Learned estimates of DFT results for possibly hypothetical materials (not calculations).

CuBr (110) [F4̄3m]/GaN (110) [F4̄3m] stack
functional: ML-r2SCAN+rVV10
shortest distance across the interface: 1.89 Å

tetragonal Ga₂Cu₉Au₁₄ (I4/mmm)
functional: ML-r2SCAN
450 nm reflectance: 53.2 %

NiSn2As4O13 (C2/c)
functional: ML-r2SCAN
non-SOC r2SCAN band gap: 2.63 eV

CsGaTe2 (I4/mcm)
functional: ML-r2SCAN and r2SCAN+rVV10
Δn: 0.426

Eu5Sn2As6 (Pbam)
functional: ML-r2SCAN+rVV10
rms electron group velocity at EF: 2.15 ×10⁵ m/s

orthorhombic Sr₂MgP₂ (Cmc2₁)
functional: ML-r2SCAN
non-SOC r2SCAN band gap: 1.69 eV

cubic Ag₄Ge₃ (I4̄3d)
functional: ML-r2SCAN
transverse sound velocity: 1.34 km s⁻¹

monoclinic CuSi₂P₃ (Cc), niobium on the silicon site
functional: ML-DD-RSH-CAM
remark: further charges may be stable
(+/0) donor level below the conduction band: 0.85 eV

rhombohedral Ba₃Pd₇Sn₂ (R3̄m)
functional: ML-r2SCAN
density of states at the Fermi level with spin-orbit coupling: 0.471 per eV per atom

orthorhombic Ba₃Mg₄Sn₄ (Immm)
functional: ML-r2SCAN
resistivity–mean free path product along the best axis: 117 ×10⁻¹⁶ Ω m²

monoclinic Rb₂Ce₂ScS₆ (C2/m)
functional: ML-r2SCAN+rVV10
L* (CIELAB colour): 49.1

trigonal Ni₂Ge (P3̄m1)
functional: ML-r2SCAN
electronic DOS g(EF): 0.557 per eV per atom